# Output of a DFT surrogate for real and hypothetical materials (not first-principles results)

Task: estimate the ML model of a dielectric-dependent hybrid + SOC result for β-Al0.25Ga1.75O3/β-Al0.25In0.5Ga1.25O3 on β-Ga2O3(−201) (remark: this method failed a lab check).
Answer: valence band step from β-Al0.25In0.5Ga1.25O3 to β-Al0.25Ga1.75O3 -0.39 eV

Q: What does ML-r2SCAN give for Ta2Mg [Cmcm, No. 63]?
A: The E_form is 0.11 eV/atom.

Q: What does ML-r2SCAN+rVV10 give for the Ra2ZrF8 (121) surface [Pnma, No. 62]?
A: The VBM depth below vacuum is 8.26 eV.

Task: estimate the ML-r2SCAN result for crystalline V3MgC4 deposited on a-Al2O3 (remark: a learned potential made the glass).
Answer: unrelaxed W_sep 1.73 J/m2

Task: estimate the ML-r2SCAN+rVV10 result for Au(111) [Fm-3m] on top of NiAl(111) [Pm-3m], fit 3 (remark: this method failed a lab check).
Answer: ideal work of separation 3.00 J/m2

Task: estimate the ML-r2SCAN result for a neutral Al vacancy in LaPdAl [Pnma, No. 62] (Al-rich).
Answer: defect formation enthalpy ΔHf 1.67 eV

Q: What does ML-r2SCAN+rVV10 give for C6H10SO5P [P2_1/c, No. 14]?
A: The estimated bandgap energy is 3.72 eV.

Q: What does ML-r2SCAN+rVV10 give for melt-quenched amorphous Hf0.49La0.33Zr0.18Ox (remark: a learned potential made the glass)?
A: The Young modulus is 116 GPa.

Task: estimate the ML-r2SCAN result for the Mg4HfN4 (001) surface [C2/m, No. 12].
Answer: VBM depth below vacuum 3.53 eV

Task: estimate the ML-r2SCAN+rVV10 result for melt-quenched amorphous Si0.62Hf0.22Ba0.16Ox (remark: a learned potential made the glass).
Answer: density ρ 4.24 g/cm^3

Q: What does ML-r2SCAN give for the ordered Ga1.5In0.5O3 (010) surface [Pc, No. 7]?
A: The surface energy is 1.41 J/m2.

Task: estimate the ML-r2SCAN result for Sc-doped Ir at 550 K.
Answer: Gibbs energy of GB segregation -0.62 eV

Q: What does ML-r2SCAN+rVV10 give for Ho2Bi3Te4As3Se9 [R-3, No. 148] (at 300 K)?
A: The isotopically pure lattice thermal conductivity is 0.70 W/(m K).

Task: estimate the ML-r2SCAN result for CsBi6Hf15N12 [P-31m, No. 162].
Answer: bulk elastic modulus 69 GPa

Task: estimate the ML-r2SCAN result for a-Co–Ta–Cr–B (73 at.% Co, 8 at.% Ta, 7 at.% Cr and 12 at.% B) (remark: a learned potential made the glass).
Answer: density ρ 9.52 g/cm^3

Q: What does ML-r2SCAN+rVV10 give for melt-quenched amorphous Si0.52Ta0.48Ox (remark: a learned potential made the glass)?
A: The Young modulus is 73 GPa.